Surrogate-model predictions

estimated r2SCAN+rVV10 run on I4/mmm NbPd₃(001)/Pm3̄m CoGa(110) stack finished: work of separation = 4.22 J/m2
estimated r2SCAN+rVV10 run on Fm3̄m Pt(100)/Cmcm CaPtO₃(011) stack (remark: this method failed a lab check: work of separation) finished: work of separation = 2.47 J/m2
estimated r2SCAN+rVV10 run on I4/mmm TiH₂(112)/Im3̄m Ir₃Ge₇(110) stack finished: work of separation = 2.37 J/m2
estimated r2SCAN+rVV10 run on P4₂/mnm CoGa₃(001)/P6₃/mcm Zr₅Al₃C(101̄0) stack finished: work of separation = 3.15 J/m2
estimated r2SCAN+rVV10 run on Pnma PtSi(101)/Pm3̄m YAg(110) stack finished: work of separation = 2.85 J/m2
estimated r2SCAN+rVV10 run on P-3m1 ZrTe2(0001) on P-3m1 SnSe2(0001) (remark: this method failed a lab check: work of separation) finished: work of separation = 0.32 J/m2
estimated r2SCAN+rVV10 run on Pm-3m YMg(111) on P3221 SiO2(10-10) (remark: this method failed a lab check: work of separation) finished: work of separation = 3.31 J/m2
estimated r2SCAN+rVV10 run on P4/nmm ZrSiS(001)/Pna2₁ ZnSiN₂(010) stack (remark: this method failed a lab check: work of separation) finished: work of separation = 1.78 J/m2